Neither calculated nor measured, every value below is a machine-learned model's estimate of what the named method would find. Some random noise has been added.

Density functional theory with surrogate r2SCAN puts the segregation energy (best interface site versus semiconductor bulk, negative values favour pile-up) for the Ru_i defect sitting between the amorphous Al2Si2O7 film and the Ge(001) surface (remark: an idealized interface; a learned potential made the glass) at about -1.4 eV.
In the surrogate r2SCAN description of a single Zn interstitial at an interface site in the ScGa/SiGe(001) stack (remark: an idealized interface), the segregation energy (energy change on moving the dopant from inside the semiconductor to its most stable interface site) is -0.9 eV.
When the Mg-on-Si substitution at the interface between BaGe6 and Si(001) (remark: an idealized interface) is treated with surrogate r2SCAN, the interface segregation energy (lowest-energy interface site minus semiconductor bulk site) is -2.6 eV.
In surrogate r2SCAN, the segregation energy (energy change on moving the dopant from inside the semiconductor to its most stable interface site) associated with the As_Ge substitutional defect at the interface of Ge(001) with an overlayer of Ru (remark: an idealized interface) is -1.0 eV.
Checked the surrogate r2SCAN segregation energy (best interface site versus semiconductor bulk, negative values favour pile-up) for an interstitial Ti atom at the interface that Ge(110) forms with GdSi (FeB type) (remark: an idealized interface) and got -3.7 eV.
Method: surrogate r2SCAN; property: segregation energy (minimum dopant energy over interface sites minus its energy within the semiconductor); structure: the Hf5Si3/Si(111) interface with the O interstitial (remark: an idealized interface); value: about -0.7 eV.
